ML-r2SCAN with HSE06 band edges predicts that boron at the silicon position (B_Si) in Ca2Mg2GeSi in P4mm, No. 99 (at the chemical potential limit most favorable to the defect) (remark: further charges may be stable) has a formation energy (EF = Eg/2) of 1.64 eV.
ML-r2SCAN+rVV10 predicts that LiZn2AsI2 in P-3m1, No. 164 has an estimated VBM–CBM gap of 1.82 eV.
ML-r²SCAN predicts that ScAgAl4Ge2 in R-3m has an estimated VBM–CBM gap of 0.00 eV.
ML-r2SCAN+U gives Be5CoO6 in C2/m, No. 12 (remark: without LO-TO splitting) a top zone-centre optical mode of 886 1/cm.
ML-r²SCAN predicts that the PrPdSb(0001) surface in P63/mmc, No. 194 has a work function φ of 1.85 eV.
ML-r2SCAN+rVV10 predicts that nickel antimonide (10-10) deposited on MnIr(101) (remark: this method failed a lab check) has a work of separation of 2.45 J/m^2.
ML-r2SCAN+rVV10 predicts that BiIF6 in C2/c, No. 15 has a hole effective mass of 4.1 m0.
ML-r2SCAN+D3 predicts that glassy Te-Si-Se (37 at.% Si and 24 at.% Se, balance Te) (remark: a learned potential made the glass) has a ΔE_form of -0.13 eV per atom.
ML-r²SCAN predicts that CaSnV2S8 in P21/m has a hole effective mass of 1.64 m0.
ML-r2SCAN with HSE06 band edges gives PtSn on 4H-SiC(0001) (remark: this method failed a lab check) an electron barrier height of 1.69 eV.
ML-r2SCAN+rVV10 with HSE06 band edges gives the ruthenium(0001)/La-ended lanthanum oxyorthosilicate (010) (X1 oxyorthosilicate structure) interface an electron barrier height of 2.50 eV.
ML-r²SCAN predicts that the (110) surface of Tm2Ge3Se3S3 in I213 (remark: 4f levels left out) has an ionization energy of 5.50 eV.
ML-RPBE predicts that the (010) surface of Si2Ir3RuPt2W4 in Amm2 has an energy of hydrogen adsorption with the revised Perdew–Burke–Ernzerhof (RPBE) functional of -0.54 eV.
ML-HSE predicts that Pu6MnSi9S8O21 in R-3m, No. 166 has an E_form of -2.64 eV per atom.
ML-r2SCAN with HSE06's shift gives glassy silicon aluminum magnesium zirconium oxide (Si0.75Al0.1Mg0.08Zr0.07O1.87) (remark: a learned potential made the glass; this method failed a lab check) an estimated optical band gap Eg from the Tauc plot of 5.99 eV.
ML-r²SCAN gives a neutral O vacancy in LaGa3O3 in Pc (O-rich) a ΔEf of 4.80 eV.
ML-r²SCAN predicts that La6Mg3Mn3Pb14C7 in Cmmm, No. 65 has a rigidity modulus of 28.7 GPa.
ML-r²SCAN gives Ac3Zn2Ni12Ge13 in P-3 an E_form of -0.43 eV per atom.
ML-r2SCAN+rVV10 predicts that amorphous Cu oxynitride with 11% N (remark: a learned potential made the glass) has a density (d) of 5.54 g/cm^3.
ML-r²SCAN gives Na3Os2Sb5 in P-1, No. 2 a bulk modulus of 51.0 GPa.
ML-r2SCAN+rVV10 predicts that sodium lutetium sulfide (0001) deposited on ruthenium(0001) (remark: this method failed a lab check) has a work of separation of 0.53 J/m^2.
ML-r2SCAN+U predicts that MnSeO4 in P2/c, No. 13 has a rigidity modulus of 57 GPa.
ML-r²SCAN gives La2MnMgP2O2 in P-4m2, No. 115 (300 K) a lattice contribution to thermal conductivity in the isotopically pure limit of 9.0 W m⁻¹ K⁻¹.
ML-HSE predicts that Ag6Mn2ON2S in Pc, No. 7 has an estimated VBM–CBM gap of 0.23 eV.
an ML model of a dielectric-dependent hybrid + SOC gives the β-Ga2O3/β-Al1.25Ga0.75O3 heterojunction, (001) orientation, at the in-plane lattice constant of β-Ga2O3 (remark: this method failed a lab check) a CBO (β-Al1.25Ga0.75O3 relative to β-Ga2O3) of 1.09 eV.
ML-r²SCAN predicts that TiNb4Fe2Sn3Pd9 in Imm2, No. 44 has a Drude plasma frequency of 2.52 eV.
ML-r2SCAN+rVV10 gives the SrLa2Se4(100) surface in P4/nbm, No. 125 an ionization energy of 5.26 eV.
ML-r²SCAN predicts that Th6Cd7 in Pbam, No. 55 has a Drude plasma frequency of 2.32 eV.
ML-r2SCAN+rVV10 gives Ti at infinite dilution in Bi in R-3m, No. 166 a solution enthalpy referenced to the pure solute element of 1.36 eV.
ML-r2SCAN with HSE06's shift gives glassy tantalum bismuth titanium oxide (Ta0.66Bi0.26Ti0.08O2.2) (remark: a learned potential made the glass; this method failed a lab check) an estimated optical band gap Eg from the Tauc plot of 4.23 eV.
ML-r2SCAN+rVV10 gives lithium(110) deposited on Bi2Te2S(0001) (remark: this method failed a lab check) a work of separation of 1.15 J/m^2.
ML-r²SCAN predicts that glassy boron titanium zirconium aluminum oxide (B0.65Ti0.19Zr0.09Al0.07O1.64) (remark: a learned potential made the glass) has a zero-frequency dielectric constant of 7.6.